{"compound": "GaAlCu₂S₄", "space_group": "I-42m, no. 121", "method": "ML-r2SCAN", "high-frequency relative permittivity": 6.6}
{"compound": "P6/mmm YB2(10-11) on P63mc GaN(10-10)", "method": "ML-r2SCAN+rVV10", "remark": "this method failed a lab check", "work per unit area to separate the interface into two free surfaces [J m-2]": 2.4}
{"compound": "Sc₄Ag₃TlS₈", "space_group": "R-3m, no. 166", "method": "ML-r2SCAN+rVV10", "estimated energy gap [eV]": 1.2}
{"compound": "SnKCsSe₃", "space_group": "P-1, no. 2", "method": "ML-r2SCAN+rVV10", "m_e* [m₀]": 0.6}